Co5V4Sb5 in I-4
functional: ML-DFT-r2SCAN
ε(0): 36.9

LaS2 in C2/m
functional: ML-DFT-r2SCAN
electronic part of the relative permittivity (ε_el): 6.04

Pt3Sn(111) deposited on rutile-structured TiO2(100)
functional: ML-r2SCAN+rVV10 with HSE06 band edges
Φ_Bn: 0.38 eV

NbScN2 in R-3m
functional: ML-DFT-r2SCAN
estimated band gap: 0.00 eV

Fe(110) contact to ML SnO
functional: ML-r2SCAN+rVV10
rigid work of separation: 1.72 J/m^2

amorphous H77Al23 oxynitride with 19% N
functional: ML-r2SCAN+rVV10
remark: a learned potential made the glass
mass density: 2.95 g/cc

Ni4AuSi3 in P4/mmm
functional: ML-DFT-r2SCAN
shear modulus: 55 GPa

Ir3Cu4La3O7 in Cmcm
functional: ML-DFT-r2SCAN
shear modulus: 50 GPa

Co5MnHf6Ge7B8 in P-3m1
functional: ML-DFT-r2SCAN
estimated band gap: 0.00 eV

4H-SiC(000-1) with a Ni3Ge overlayer
functional: ML-r2SCAN with HSE06 band edges
remark: this method failed a lab check
Φ_Bn: 1.12 eV

PbSnPaNa3S6 in P2/m
functional: ML-r2SCAN and r2SCAN+rVV10
ε(0): 27.9

amorphous Nb69Ag31 oxynitride with 12% N
functional: ML-r2SCAN+rVV10
remark: a learned potential made the glass
formation energy E_f: -2.27 eV atom⁻¹

Fddd TiGe2(111) on F-43m AlP(111)A
functional: ML-r2SCAN+rVV10 with HSE06 band edges
remark: this method failed a lab check
Φ_Bn: 0.84 eV

Co15TiSc16 in Fm-3m, (210) facet
functional: ML-DFT-r2SCAN
surface energy: 1.98 J/m^2

ThSrK2S4 in P2/m
functional: ML-r2SCAN+rVV10
hole effective mass m_h*: 1.53 m0

monoclinic Te2O5(100) contacted by rhombohedral As(0001)
functional: ML-r2SCAN+rVV10 with HSE06 band edges
remark: this method failed a lab check
Φ_Bn: 0.53 eV

Ga4Li4Si3O14 in P21
functional: ML-HSE06, on the structure from r2SCAN
high-frequency dielectric constant (HSE06): 2.62

Al3ScZnO7 in P-1
functional: an ML model of a calculation of effective masses (r2SCAN on HSE06's structure, without spin-orbit coupling)
direction-averaged hole mass: 4.0 m0

Sb2AsP in R3m, (0001) facet
functional: an ML model of the study of adsorption in HSE06+D4 (starting from r2SCAN's structures)
energy change on sulfur adsorption using the HSE06 hybrid functional with Grimme's D4 dispersion: 0.49 eV

AgPuSrBaO6 in Ccc2
functional: ML-r2SCAN+U
estimated band gap: 1.31 eV

SnAlMg14 in P-6m2, (10-11) facet
functional: ML-DFT-r2SCAN
surface energy: 0.68 J/m^2

InGaP2(110) with a PdCoO2 overlayer
functional: ML-DFT-r2SCAN
areal energy density of the interface: -1.81 J/m^2

W2AcYN6 in C2/c
functional: ML-DFT-r2SCAN
hole effective mass m_h*: 1.61 m0

SnCdLa2O6 in P21/c
functional: ML-DFT-r2SCAN
formation energy from the elements: -2.71 eV atom⁻¹